Surrogate-model predictions

formula; functional; remark; work of separation [J/m²]
trigonal Co2AlSi2 (01-11)/tetragonal PbTiO3 (100) junction; ML-estimated r2SCAN+rVV10; this method failed a lab check: work of separation; 1.55
rhombohedral As (0001)/rhombohedral RbTbSe2 (10-11) junction; ML-estimated r2SCAN+rVV10; this method failed a lab check: work of separation; 0.24
cubic Yb (111)/trigonal MgBe2N2 (0001) junction; ML-estimated r2SCAN+rVV10; this method failed a lab check: work of separation; 0.64
orthorhombic ScGe (111)/cubic NdPt2 (110) junction; ML-estimated r2SCAN+rVV10; -; 2.82
hexagonal NbB2 (0001)/cubic Rh2P (111) junction; ML-estimated r2SCAN+rVV10; -; 4.32
cubic Na (111)/tetragonal NbGa3 (112) junction; ML-estimated r2SCAN+rVV10; -; 1.13
Pm-3m ScRh3(100) on P63/mmc La(0001); ML-estimated r2SCAN+rVV10; -; 4.25
trigonal Sb2Te (0001)/tetragonal WO3 (001) junction; ML-estimated r2SCAN+rVV10; this method failed a lab check: work of separation; 0.35
rhombohedral NaRhO2 (0001)/orthorhombic NdGaO3 (110) junction; ML-estimated r2SCAN+rVV10; -; 1.4
I4/mcm Fe2B(001) on Fm-3m Cu(111); ML-estimated r2SCAN+rVV10; -; 3.66
Pm-3m HfIr3(111) on P63/mmc RhTe(10-10); ML-estimated r2SCAN+rVV10; -; 2.72
rhombohedral NaTmS2 (10-14)/cubic SrTiO3 (110) junction; ML-estimated r2SCAN+rVV10; -; 0.86
Fm-3m Ag(100) on R-3m Pt3Te4(0001); ML-estimated r2SCAN+rVV10; -; 1.15
cubic Nb (110)/monoclinic TaSb2 (10-1) junction; ML-estimated r2SCAN+rVV10; -; 2.43
tetragonal RuO2 (100)/orthorhombic Ta5B6 (010) junction; ML-estimated r2SCAN+rVV10; -; 3.66
tetragonal Pd4Se (110)/monoclinic Ni3Sn4 (100) junction; ML-estimated r2SCAN+rVV10; -; 3.4
Cmcm TlI(010) on R-3c InF3(01-12); ML-estimated r2SCAN+rVV10; -; 0.41
cubic HfN (100)/cubic GaAs (110) junction; ML-estimated r2SCAN+rVV10; this method failed a lab check: work of separation; 1.53
hexagonal Ta2AlC (0001)/tetragonal WSi2 (110) junction; ML-estimated r2SCAN+rVV10; -; 5.21
Cmcm VB(010) on I41/amd WB(112); ML-estimated r2SCAN+rVV10; -; 5.13
cubic YH2 (111)/cubic Rb2S (111) junction; ML-estimated r2SCAN+rVV10; this method failed a lab check: work of separation; 0.25
R-3m Ca2AsI(0001) on Fm-3m NaF(100); ML-estimated r2SCAN+rVV10; -; 0.13
hexagonal ScB2 (0001)/tetragonal NbPd3 (112) junction; ML-estimated r2SCAN+rVV10; -; 4.84
film of La (001) on rock salt-type ZrC (001); ML-estimated r2SCAN+rVV10; this method has passed no lab check, and failed one on pairs that react; 1.98